Formula, Symmetry, Method, Density ρ [g/cc]
Cu2RuSi2, #164, ML-DFT (r2SCAN), 7.27